# Output of a DFT surrogate for materials that may not exist (not calculations)

formula  space group  functional  upper limit of the phonon spectrum [cm-1]
CaZnAg  Pnma, orthorhombic  ML-r2SCAN  194
LaBiAs₂O₈  I-4m2, tetragonal  ML-r2SCAN  902
GaMoW2O8  P-1  ML-r2SCAN  817
Sr₃Mg₃Se₂S₄  R-3m, rhombohedral  ML-r2SCAN  346
B₈PAs₇  F-43m, cubic  ML-r2SCAN  756
KCeAgSe₃  P2₁/m, monoclinic  ML-r2SCAN  208
Ba₂Ca₂ZnCdP₄  Ama2, orthorhombic  ML-r2SCAN+rVV10  326
Ga₄As₂O₉  Pbam, orthorhombic  ML-r2SCAN  910
MgBeTe₂  Pmn2₁, orthorhombic  ML-r2SCAN+rVV10  476
Tl₄MgBr₆  R-3c, rhombohedral  ML-r2SCAN+rVV10  259
Rb₂PtAs₂  Cmcm, orthorhombic  ML-r2SCAN+rVV10  294
BiO(PO4)  Cc  ML-r2SCAN+U  1175